Predictions of a model fitted to DFT for materials that may not exist (not first-principles results):

| formula | symmetry | functional | estimated band gap [eV] |
|---|---|---|---|
| rhombohedral Pb3GeTe3S | R3m | ML-HSE | 0.67 |
| orthorhombic potassium platinum selenide K2PtSe2 | Immm | ML-HSE | 2.00 |
| triclinic MoRb2Br2Cl4 | P-1 | ML-HSE | 1.44 |
| tetragonal Zn2TeS | I-42d | ML-HSEsol | 2.55 |